We used a machine-learned model to estimate what the named method would give for every value below; these are not calculations or measurements. Some random noise has been added.

Using estimated HSE06, we find that the binding energy E_b (neutral pair from neutral constituents, isolated defects minus complex) for the (Au(Ge) + Zr(i)) complex in zinc-blende SiGe (F-43m, #216, ordered alloy) is 1.9 eV.
The estimated HSE06 number for the binding energy (positive if they attract) (between neutral defects) of the Se-P pair (Se_{Ge}–P_{Ge}) in zinc-blende Si0.5Ge0.5 (ordered alloy phase) is 0.4 eV.
Note on the Zn_i defect at the interface of Si (111) with an overlayer of Fe$_3$Si (remark: an idealized interface): interfacial dopant segregation energy with estimated r²SCAN is -2.9 eV.
We report the estimated r²SCAN segregation energy (energy change on moving the dopant from inside the semiconductor to its most stable interface site) for the Ag_i defect at the Si (110) face beneath a layer of Pt (remark: an idealized interface) as about -2.86 eV.
For reference, the estimated r²SCAN relaxed work of adhesion for Ba (110) in contact with B-ended VB$_2$ (0001) across an interface containing fluorine impurities at 1.3e15 cm⁻² (remark: not checked against measurements) is 2.83 J/m^2.
Density functional theory with estimated HSE06 puts the pair binding energy (positive if bound) for neutral defects for a Mo–Ru defect pair (Mo_{Sc}–Ruᵢ) in cubic Sc₂O₃ (No. 206) at 1.20 eV.
The estimated r²SCAN result for the film-substrate work of separation (including relaxation, with the impurity remaining on the surface where it is more stable) of Nb (110) on Ta$_2$C (0001) with 3.0e14 atoms/cm² of silicon trapped beneath the film (remark: not checked against measurements) is about 3.72 J/m^2.
System: a scandium substitutional on silicon adjacent to a hafnium substitutional on silicon in zinc blende Si₀.₅Ge₀.₅ (No. 216, modeled as an ordered alloy); functional: estimated HSE06; binding energy of the complex (neutral pair from neutral constituents, > 0 is attractive): 0.3 eV.
